Surrogate-model predictions for known or invented materials

According to ML-r²SCAN with HSE06 band edges, vanadium at an interstitial site in monoclinic ScCuSrSe₃ (space group P2₁/m) (under the most favorable growth conditions for the defect) (remark: further charges may be stable) has a defect formation energy of the 0 charge state for EF at the valence band edge of 1.97 eV.
According to ML-r²SCAN, CaAg6Al2 (space group P4/mmm) has a 633 nm reflectance of 80.7 %.
According to ML-r²SCAN, Hf6AuIn (space group Pm-3) has a 650 nm reflectance of 68.8 %.
According to ML-r²SCAN+rVV10, monoclinic Sn₃In₂HfBa₁₂N₆ (space group Pm) has a lowest Drude plasma frequency of 0.12 eV.
At the ML-r²SCAN+U level, monoclinic Co₆V₇O₂₄ (space group P2₁/m) shows a cell volume per atom of 11.4 Å^3/atom.
According to ML-r²SCAN with spin–orbit coupling, rhombohedral LaInB₂O₆ (space group R-3) has a linear spin-splitting coefficient of the conduction band of 0.0000 eV Å.
According to ML-r²SCAN, tetragonal Zn₂Pt₉W (space group P4/mmm) has a plasmonic FOM (−Re ε/Im ε) at 633 nm of 0.09.
At the ML-r²SCAN level, ZrScS2 (space group R-3m) shows a 400–700 nm absorption cross section per volume of a sphere in water in the small-particle limit of 50.9 μm²/μm³.